Learned estimates of DFT results.

Calculations on BaTb(PO₄)₂ in C2/c with ML-r²SCAN and HSE06 yield a strongest infrared line wavenumber of 996 cm^-1.
Calculations on titanium oxydifluoride in P4/mmm with ML-PBEsol+U yield a strongest infrared line wavenumber of 276 cm^-1.
With ML-r²SCAN and HSE06, we obtain for MnBSbF₈ in P4̄n2 a strongest infrared line wavenumber of 952 cm^-1.
With ML-r2SCAN meta-GGA, we obtain for SnBi₂O₃F₂ in P31m a strongest infrared line wavenumber of 250 cm^-1.
With ML-r²SCAN+rVV10 and r²SCAN, we obtain for LiPd(NH2)3 in P21/c a strongest infrared line wavenumber of 1489 cm^-1.
Calculations on PbCeV2O8 in I-4 with ML-r²SCAN+U and HSE06 yield a strongest infrared line wavenumber of 711 cm^-1.
Calculations on LiMg3Be3(BO3)3F4 in R3m with ML-r2SCAN meta-GGA yield a strongest infrared line wavenumber of 1214 cm^-1.
Calculations on In₂FeF₆ in P3̄m1 with ML-r²SCAN+rVV10 and r²SCAN yield a strongest infrared line wavenumber of 328 cm^-1.
Calculations on AlSiTe in R-3m with ML-r²SCAN+rVV10 and r²SCAN yield a strongest infrared line wavenumber of 308 cm^-1.
Calculations on ZnC₅SeNH₅Cl₂ in C2/c with ML-r²SCAN+rVV10 and r²SCAN yield a strongest infrared line wavenumber of 1461 cm^-1.
Calculations on RbCuO in I4/mmm with ML-r2SCAN meta-GGA yield a strongest infrared line wavenumber of 587 cm^-1.
With ML-r²SCAN+rVV10 and HSE06, we obtain for CoBiF₅ in C2/c a strongest infrared line wavenumber of 360 cm^-1.
With ML-r2SCAN meta-GGA, we obtain for Sr7H12Cl2 in P-6 a strongest infrared line wavenumber of 635 cm^-1.
With ML-r²SCAN+U and HSE06, we obtain for RaAg₂MnV₂O₈ in P1 a strongest infrared line wavenumber of 772 cm^-1.
Calculations on Be4V2O9 in P-3c1 with ML-r2SCAN meta-GGA yield a strongest infrared line wavenumber of 630 cm^-1.
With ML-r2SCAN meta-GGA, we obtain for Tb5As2S10Br in C2/m a strongest infrared line wavenumber of 219 cm^-1.
With ML-r²SCAN and HSE06, we obtain for LiNd₂PaO₆ in P2₁/c a strongest infrared line wavenumber of 321 cm^-1.
With ML-r²SCAN+rVV10 and r²SCAN, we obtain for AgAlGeO₄ in I4̄ a strongest infrared line wavenumber of 805 cm^-1.
Calculations on Li₂ScNbAgO₆ in R3̄c with ML-r2SCAN meta-GGA yield a strongest infrared line wavenumber of 321 cm^-1.
With ML-r²SCAN+U and HSE06, we obtain for Mn₂ZrGe₄O₁₂ in P4/nbm a strongest infrared line wavenumber of 680 cm^-1.
Calculations on ScWO₄ in Cmmm with ML-r²SCAN+U and HSE06 yield a strongest infrared line wavenumber of 334 cm^-1.
Calculations on K₃Fe₂GaO₆ in P3̄m1 with ML-r²SCAN+U and HSE06 yield a strongest infrared line wavenumber of 467 cm^-1.
Calculations on Bi2AgCuF8 in P-1 with ML-r²SCAN and HSE06 yield a strongest infrared line wavenumber of 191 cm^-1.
Calculations on Na₂PdO₂ in Immm with ML-r2SCAN meta-GGA yield a strongest infrared line wavenumber of 533 cm^-1.
Calculations on Be₃Zn₄SiP₃N₁₁ in Pna2₁ with ML-r2SCAN meta-GGA yield a strongest infrared line wavenumber of 844 cm^-1.
Calculations on Cs2MgBr4 in I4/mmm with ML-r2SCAN meta-GGA yield a strongest infrared line wavenumber of 200 cm^-1.
With ML-r2SCAN meta-GGA, we obtain for Mg2InO3F in P4/nmm a strongest infrared line wavenumber of 388 cm^-1.
With ML-r2SCAN meta-GGA, we obtain for Ba₅Sb₂As₂P₆ in C2 a strongest infrared line wavenumber of 297 cm^-1.
With ML-r²SCAN and HSE06, we obtain for Fe₂MoO₅ in C2/m a strongest infrared line wavenumber of 735 cm^-1.
With ML-r²SCAN+U and HSE06, we obtain for Cr2Cu2PbO9 in R-3m a strongest infrared line wavenumber of 858 cm^-1.
Calculations on CaTi₄Sn₃O₁₂ in R3̄ with ML-r2SCAN meta-GGA yield a strongest infrared line wavenumber of 412 cm^-1.
With ML-r2SCAN meta-GGA, we obtain for LiCa2ReO6 in Fm-3m a strongest infrared line wavenumber of 431 cm^-1.